Surrogate-model predictions for real and hypothetical materials:

Compound & Space group & System & Theory & Remark & Result \\
\hline
Sc6Nb3C8 & P1 & - & ML-r²SCAN, quasi-harmonic to first order & - & mean linear thermal expansion at 300 K by r2SCAN 6.4 10⁻⁶/K \\
tetragonal Pt₂NiAl & I4/mmm & - & ML-r²SCAN & - & bulk modulus 226 GPa \\
tetragonal Zr₃Fe₂Pd (103) surface & P4/mmm & - & ML-r²SCAN & - & work function 3.96 eV \\
amorphous Ge25Ga9S57Se9 & - & - & ML-r²SCAN+D3 & a learned potential made the glass & formation energy -0.34 eV/atom \\
cubic GaPdN (100) surface & P2₁3 & - & an ML model of the study of adsorption in HSE06+D4 (starting from r²SCAN's structures) & - & adsorption energy of NH3 by HSE06+D4 -1.09 eV \\
SrHf3S6 & I41/amd & (114) surface & ML-r²SCAN+rVV10 & - & surface energy 0.66 J/m² \\
film of NbSi₂ on AlN(0001) & - & - & ML-r²SCAN with HSE06 band edges & this method failed a lab check & electron barrier 2.72 eV \\
amorphous Si70P26Al4 oxide & - & - & ML-r²SCAN+rVV10 & a learned potential made the glass & density 2.30 g/cm³ \\
cubic Y₄RhIn₁₂ (100) surface & Im3̄m & - & ML-r²SCAN & - & surface energy 0.96 J/m² \\
a-Si₀.₁₄As₀.₂₆Se₀.₆ & - & - & an ML model of a learned potential & - & density 3.70 g/cm³ \\
a-Al₀.₃₂B₀.₂₆Si₀.₂₁La₀.₂₁O₁.₆₀₅ & - & - & ML-r²SCAN+rVV10 & a learned potential made the glass & formation energy -3.15 eV/atom \\
DyAl5 & P6/mmm & - & ML-r²SCAN & 4f levels left out & predicted band gap 0.00 eV \\